Calculated results with some random noise added

monoclinic HfO2, Si on Hf's site next to Ta on Hf's site by approximate HSE06 (remark: some electrons of Si_Hf–Ta_Hf(-3) may be the host's own; some electrons of Si_Hf(-2) may be the host's own) → binding energy (positive if they attract) (Fermi level at the conduction band's bottom) -0.46 eV